# Estimates from a network trained on simulations for real and hypothetical materials

| crystal | symmetry | theory | result |
|---|---|---|---|
| Y2BRuO7 | Imma | ML-r2SCAN+U | vibrational free energy (298 K) 56 meV/atom |
| Cd2HO5Sb | P-1 | ML-r2SCAN | electron density of states mass 0.29 m_e |
| La4Si2Sn5 | P2/m | ML-r2SCAN | elastic constant (C13) 41 GPa |
| Ag2Cu6Ga22Pd3 | C2/m | ML-r2SCAN | highest plasma frequency 6.36 eV |